Estimates from a network trained on simulations for real and hypothetical materials:

The Pd_Ti + Ti_Pd antisite pair in Heusler TiPd2In (charge: 0) was studied in ML-r²SCAN, where its energy to exchange two nearby atoms equals 0.7 eV.

A (321)-oriented surface of tetragonal Au3Ge2 in I-42m was studied in ML-r²SCAN, where its surface energy equals 0.5 J/m².

Ga(010) on C-ended MoC(0001) (tungsten carbide structure) was studied in ML-r2SCAN+rVV10 (remark: this method failed a lab check), where its work of separation equals 3.9 J/m².

Within ML-r2SCAN+U and HSE06, monoclinic FeTl2SeS3 in Cm is found to have an electronic permittivity of 8.

Within ML-r²SCAN, a (102)-oriented surface of monoclinic La6Ir3Pd in P21/m is found to have a work function of 2.7 eV.

amorphous S oxynitride with 5% N was studied in an ML model of a learned potential, where its density equals 3.0 g/cm³.

In0.25Al0.125Ga0.625As/In0.0625Al0.1875Ga0.75As0.5P0.5 on Al0.8125Ga0.1875As(001) was studied in ML-HSE06 + SOC (remark: this method failed a lab check), where its hole barrier from the first layer into the second equals 0.3 eV.

Within ML-DD-RSH-CAM, the point defect Zn_Te in orthorhombic ordered Zn0.25Cd0.5Hg0.25Te0.75Se0.25 in Pbcm (remark: further charges may be stable) is found to have a transition level above valence band (0/-1) of 1.4 eV.

Within ML-r2SCAN+rVV10, a dilute Ag solute in Mg in R-3m is found to have a heat of solution from its element of -0.1 eV.

Within ML-r²SCAN, tetragonal ThOSe in P4/nmm is found to have a shear modulus of 65 GPa.

In2O3–Ga2O3–SnO2 glass (35 mol% In2O3, 27.6 mol% Ga2O3, 37.4 mol% SnO2) was studied in ML-r²SCAN (remark: a learned potential made the glass), where its static dielectric constant equals 14.

A (102)-oriented surface of tetragonal Pt5MoP in P4/mmm was studied in ML-RPBE, where its adsorption energy of O by RPBE equals -0.4 eV.

non-crystalline Zr54Co18Ge28 (at.%) was studied in ML-r²SCAN (remark: a learned potential made the glass; the modulus is about 15% above a fully relaxed glass's), where its Young's modulus equals 111 GPa.

KH (100) [Fm-3m] grown on GaP (110) [F-43m] was studied in ML-r2SCAN+rVV10 with HSE06 band edges, where its valence offset (film less substrate) equals -0.4 eV.

Within ML-r2SCAN with HSE06 band edges, the point defect Cu_i in orthorhombic CaCuO2 in Pnma (at the allowed chemical potentials that minimize its formation energy) (remark: further charges may be stable) is found to have a formation energy with Fermi level in mid gap of 2.6 eV.

a film of Ag3Lu on a-Al2O3 was studied in ML-r²SCAN (remark: a learned potential made the glass; this method failed a lab check), where its effective work function equals 3.7 eV.

Within ML-r2SCAN+U, MnTiTeO6 in P-31c (remark: without LO-TO splitting) is found to have a highest zone-center phonon frequency of 708 cm⁻¹.

Within ML-r²SCAN, La and As on each other's sites in La14As19 in R-3c (charge: 0) is found to have an energy to exchange two nearby atoms of 3.4 eV.

Within ML-r2SCAN+U+rVV10, orthorhombic Rb4CaFe3Cl14 in Pna21 is found to have a hole mass of 23 m_e.

Within ML-r2SCAN+rVV10, Cs2HfSiGeO6 in C2/c is found to have a formation energy of -2.7 eV per atom.

Within ML-r²SCAN, cubic Mg2Ni in Fm-3m (remark: without LO-TO splitting) is found to have a highest zone-center phonon frequency of 275 cm⁻¹.

Within ML-r²SCAN, BiNiSe in Pmn21 is found to have a bulk modulus of 84 GPa.

Ga2O3–Bi2O3 glass (76 mol% Ga2O3, 24 mol% Bi2O3) was studied in ML-r2SCAN+rVV10 (remark: a learned potential made the glass), where its formation energy equals -1.8 eV/atom.

Within an ML model of a dielectric-dependent hybrid + SOC, the Sr0.5Ca0.5SnO3/Ba0.5Pb0.5Zr0.5Ge0.5O3 heterojunction on NdScO3(001) (remark: this method failed a lab check) is found to have an electron barrier from the first layer into the second of 1.0 eV.